Values estimated by a neural network for known or invented materials

RaCdSiS4 in Ama2, at 300 K | ML-DFT-r2SCAN | lattice thermal conductivity without isotope scattering: 1.5 W/(m·K)
tetragonal Ca3SrB8O16 in I4mm | ML-r2SCANh | low-frequency dielectric constant: 7